Approximate values: calculated results with some random noise added.

The approximate HSE06 result for the binding energy (positive if they attract) (between neutral defects) of a nearest-neighbor Li(Zn)–N(Se) pair in ZnSe (zinc selenide) is -0.09 eV.
At the approximate HSE06 level, the binding energy (positive if they attract) (between neutral defects) for a nearest-neighbor O(P)–V(In) pair in InP (indium phosphide) (remark: O_P–v_In can rearrange into a lower defect; v_In(0) can rearrange into a lower defect; the host may rearrange around v_In(0); v_In can rearrange into a lower defect) is 2.10 eV.
Approximate r²SCAN predicts the upper bound on the migration barrier (in all three dimensions) for Pt interstitial migration in tetragonal ZrSiO4 (zirconium silicate) (I4_1/amd, zircon-type, q = +2) to be about 2.45 eV.
For the hole barrier for TiS on Si(001) (remark: this method failed its lab check), the approximate r2SCAN with HSE06 band edges value is 1.1 eV.
Density functional theory with approximate HSE06 with spin–orbit coupling puts the electron barrier from the first layer into the second for In0.5625Ga0.4375As0.0625P0.9375/In0.25Al0.75As0.8125P0.1875 grown on GaAs(001) at about 0.0 eV.
If you need the top of the highest hop in which the guest moves for V(Cu)-mediated W(Cu) diffusion in Cu (copper), approximate r²SCAN gives about 1.13 eV.
Modelling Si0.875Ge0.125/Si0.625Ge0.375 on Si(001) with approximate HSE06 with spin–orbit coupling, one finds that the electron barrier from the first layer into the second is 0.19 eV.
Checked the approximate r2SCAN+rVV10 with HSE06 band edges electron barrier from the lower sheet into the upper for CaFI on CdBr2 and got about 1.8 eV.
For reference, the approximate r²SCAN valence band offset (Ge less Si) for the Ge/Si(001) interface is about 0.75 eV.
